Estimates, from a fitted model

For each compound: ML-estimated elastic constant C44 [gigapascals]; ML-estimated melting point T_m [K]; ML-estimated formation energy [eV per atom]; ML-estimated mean atomic volume [Å³]
Br6 Rb2 Se1 is 9 875 -1.0 32
Ti₀.₉Nb₀.₁C₀.₉₆₁ (No. 225) is 190 3197 -1.0 10.6
Ge1 O8 W2 (No. 198) is 32 1399 -2.1 16.0
Sr₀.₀₃Li₀.₉₇ is 8.0 441 0.00 23
ScTe2 is 24 1555 -1.1 28
Fe3 Ga2 Li10 O12 is 57 1399 -2.1 9.8
C1 Pb1 is 44 1030 0.9 18.5
BaGa₂O₄ (barium gallate) is 35 1849 -2.6 15.5
K8 O19 Ta6 (No. 87) is 30 1634 -2.8 15.6
PtB₂ (platinum diboride) is 100 1660 -0.08 9.6
Al₀.₈Co₆.₀₀₄Rh₀.₃₁₆W₀.₈₈ is 160 1563 -0.12 11.6
Mn₀.₅₈Cr₂.₃₂Ga is 80 1567 -0.16 13.1
As1 Te3 Tl3 is 7.9 573 -0.22 33
BeAs is 55 1432 -0.25 14.7
N1 Ti4 is 90 2044 -0.8 14.5
KMg₀.₁₉Cl₀.₈₁ is 7.3 902 -1.8 33
InGe is 19 471 0.03 25
C1 Ho1 Ni2 Pt2 is 56 1713 -0.56 13.8
Zr₀.₀₂V₀.₉₈C₀.₈₇ is 180 2773 -0.58 9.7
Ca(LiO)2 is 65 1874 -2.6 10.7
O8 Ti1 W2 is 29 1591 -2.5 16.6
Cr2 Cs1 O8 Rb3 is 10 1120 -2.1 19.2
Pm-3n N3.92Sn0.08 is 1.4 125 0.26 19.1
Mo1 Nd2 (No. 194) is 15 1265 0.06 27
Sr₀.₀₄₁₄Ca₀.₀₈₁Mg₀.₀₂₇₆Al₁.₉Fe₂.₉₂₅Si₃O₁₂ is 90 1733 -2.8 9.6
Fe₁.₃₇Pt₂.₆₃ is 110 1853 -0.23 14.2
Cr3 P7 is 130 1464 -0.40 13.2
Mn₂.₄₃Fe₀.₄₇Ca₀.₁₂Al₁.₉₄Cr₀.₀₄Si₃O₁₂ is 100 1709 -2.9 9.8
Cr1 Er1 Sb3 is 21 1274 -0.52 24
Ti3In is 49 1691 -0.19 18.1
Cd1 Ho2 Pt2 is 46 1777 -1.0 21
Eu2 H13 K1 Mg4 is 25 938 -0.43 12.3